Estimates, from a fitted model

For each compound: ML-estimated ionization energy [eV]; ML-estimated band gap [electron-volts]; ML-estimated Debye temperature θ_D [K]; ML-estimated Young's modulus [gigapascals]; ML-estimated temperature of fusion [K]
TlVSe2 4.8, 0.39, 170, 56, 1210
Li2Rb3Br5 7.0, 6.68, 160, 20.1, 787
Na2C0.9Ti0.1O3 5.9, 4.54, 430, 55, 1013
Al8C2CuS2Br2N4 5.8, 2.61, 430, 106, 1606
LiF2 9.2, 3.22, 420, 48.1, 519
SrCrSeF 4.4, 1.37, 290, 81, 1534
HfS0.9Te1.1 5.6, 0.63, 190, 53, 1679
Ag3Mg2S4 6.1, 2.13, 240, 52, 1207